The following values are all machine-learning estimates of the named functional's results, rather than calculations or measurements. Some random noise has been added.

Next is a layer of Mg(0001) on a substrate of Ti-ended Ti2AlN(0001) (211 MAX structure) with 5.0e14 N atoms per square centimetre sandwiched between them (remark: not checked against measurements), where ML-predicted r2SCAN puts the relaxed interfacial work of separation at 2.6 J/m2.
Density functional theory with ML-predicted HSE06 puts the pairing energy (isolated neutral defects minus neutral pair, positive if bound) for monoclinic HfO2 with substitutional Si on the Hf site sitting right next to an interstitial Na atom at about 1.7 eV.
Result for Co at an interstitial site adjacent to the Co-on-Ge substitution in SiGe (remark: all defects neutral), ML-predicted HSE06 level, defect-defect binding energy: 1.7 eV.
When a complex of a substitutional Bi atom and the Sb-on-Si substitution at nearest-neighbour separation in silicon is treated with ML-predicted HSE06, the defect binding energy (pair and separate parts all uncharged, positive means bound) is 0.0 eV.
Based on ML-predicted HSE06, the neutral-pair binding energy for Pd substituting for Si paired with the Au_i defect at nearest-neighbour distance in SiGe, ordered as zinc blende (the real alloy is random) is estimated at 1.2 eV.
The segregation energy (best interface site versus semiconductor bulk, negative values favour pile-up) obtained with ML-predicted r2SCAN for an interface between PdSi and Si(110) containing an interstitial S atom (remark: an idealized interface) is -2.7 eV.
ML-predicted HSE06 puts the pair binding energy for SiGe with a single Se atom replacing Ge sitting right next to a vacant Ge site (remark: all defects neutral) at about 2.2 eV.
What does ML-predicted HSE06 give for the pair binding energy (neutral charge states, negative if unbound) of the In monovacancy and a single Hf atom replacing In side by side in zinc-blende InP? about 1.1 eV.
Question: For one B atom in place of a host Ge atom at the plane of contact between amorphous TiO2 and Ge(001) (remark: an idealized interface; a learned potential made the glass), what is the interface segregation energy in ML-predicted r2SCAN? Answer: -1.93 eV.
ML-predicted r2SCAN puts the interface segregation energy for an interface between Eu and Ge(001) containing the In_Ge substitutional defect (remark: an idealized interface) at -0.90 eV.
